Surrogate-model predictions for known or invented materials.

With ML-r2SCAN+U, we obtain for BaNdGaO4 in I4mm a modulus of rigidity (G) of 71 GPa.
Calculations on amorphous Si21Ti3Te68Se8 with ML-r2SCAN+rVV10 (remark: a learned potential made the glass) yield a Young's modulus (Y) of 16.5 GPa.
Calculations on NbAu2 on AlGaSb2(001) with ML-r2SCAN with HSE06 band edges (remark: this method failed a lab check) yield a Schottky barrier to the conduction band of 0.52 eV.
With ML-DFT-r2SCAN, we obtain for Na2LiB5P2O14 in P2_1/m (at 300 K) a phonon thermal conductivity of the isotopically pure crystal of 1.95 W/mK.